film of Mg2Er on CdS(0001) by ML-DFT (r2SCAN) → interface energy -2.33 J/m²
Sr5Ca4BaS10 (space group P21) by ML-DFT (r2SCAN) → formation energy -2.42 eV per atom
Sr17Fe4Cu3O23 (space group R3) by ML-r2SCAN+U → electron effective mass 3.9 electron masses
bilayer CuGeTe2S6 by ML-r2SCAN+rVV10 (remark: this method failed a lab check) → work of separation 0.312 J/m²
AgHg2AlS4 (space group I-42m), Mg on Hg's site by ML-DD-RSH-CAM (remark: further charges may be stable) → transition level above valence band (+1/0) 0.12 eV
Mg3H5Br (space group Cmcm) by ML-DFT (r2SCAN) → electron effective mass 0.57 electron masses
La5Ir2Se12 (space group C2/m) by ML-DFT (r2SCAN) (remark: without LO-TO splitting) → highest zone-center phonon 236 cm⁻¹
V7As (space group I4/mmm) by ML-DFT (r2SCAN) → bulk modulus 189 GPa